# Predictions of a model fitted to DFT for known or invented materials

AlAs0.875Sb0.125/Zn0.5625Cd0.4375S interface grown on In0.625Al0.375As(001)
functional: ML-HSE06+SOC
remark: this method failed a lab check
valence band offset ΔEv (positive if lower in Zn0.5625Cd0.4375S): 1.07 eV